# Learned estimates of DFT results for materials that may not exist

When amorphous SiO2/HfO2 with an oxide layer of 50% U and 50% Zr is calculated with ML-r²SCAN (remark: a learned potential made the glass; this method failed a lab check; the HfO2 is largely crystalline), the threshold shift is -0.174 V.
When strontium tungstate (001)/Sc4C3(100) is calculated with ML-r2SCAN+rVV10 (remark: this method failed a lab check), the work of separation is 1.43 J/m².
When hafnium(0001) on a M′-fergusonite-structured yttrium tantalate (−111) substrate is calculated with ML-r2SCAN+rVV10 with HSE06 band edges, the electron barrier is 1.23 eV.
We ran ML-r2SCAN+rVV10 on Sr8Zn23FeSe32 (space group P-42m) and found that its shear modulus is 24.6 GPa.
When a single Ag ↔ In site swap in Ag14InAl (space group Amm2) (charge: 0) is calculated with ML-r²SCAN, the energy to exchange two nearby atoms is -0.07 eV.
When a (0 0 1) slab of MnFe2B (space group P4_2/n) is calculated with ML-RPBE, the adsorption energy of H by RPBE is -0.53 eV.
We ran ML-r²SCAN on the (100) surface of Mg2RhSnTaO8 (space group C2) and found that its ionization potential is 4.88 eV.
We ran ML-r²SCAN on a (1 0 0) slab of SrLaPt2 (space group P2_1/m) and found that its work function is 2.50 eV.